The numbers that follow are not calculations or measurements: all are machine-learned estimates of what the specified method would give. Some random noise has been added.

If ML-r2SCAN is used for substitutional Te on the Ge site at the interface that Ge(110) forms with Sc (remark: an idealized interface), the resulting segregation energy (negative when the best interface site is more stable than a site inside the semiconductor) is -2.9 eV.
Q: What is the ML-r2SCAN minimum segregation energy (interface minus semiconductor interior, at the most favourable site) for interstitial Ru at the plane of contact between Pd (fcc) and SiGe(001) (remark: an idealized interface)? A: -2.0 eV.
System: the Hf5Ge3/SiGe(001) interface with B on a host lattice site (remark: an idealized interface); functional: ML-r2SCAN; interface segregation energy: -1.0 eV.
The entry for the first-neighbour pair formed by Bi on the O sublattice and substitutional Na on the Al site in Al2O3 (R-3c) records the ML-HSE06 neutral-pair binding energy (positive when the pair is more stable than its separate neutral parts) as 3.8 eV.
With the ML-r2SCAN functional, the minimum segregation energy (interface minus semiconductor interior, at the most favourable site) for the V/Si(110) interface with an interstitial Mn atom (remark: an idealized interface) works out to about -3.3 eV.
The defect-defect binding energy that ML-HSE06 assigns to a single Ni interstitial and an extra W atom between lattice sites in adjacent positions in the GaP (F-43m) lattice (remark: all defects neutral) is about 0.84 eV.
The ML-r2SCAN+rVV10 prediction for the work of separation (relaxed, with the impurity staying on whichever surface gives the lower energy) of Cu(111) on Pd2Si(0001) (Fe2P structure) with B at 12.5 atoms per nm² between them (remark: this method has passed no lab check, and failed one on pairs that react) is about 2.50 J/m².
We report the ML-r2SCAN+rVV10 relaxed separation work (lower of the values for leaving the impurity on the film or on the substrate) for a layer of Pt(001) on a substrate of delafossite-type PdCoO2(01-12) with B at 0.22 monolayer coverage sandwiched between them (remark: this method has passed no lab check, and failed one on pairs that react) as 2.61 J/m².
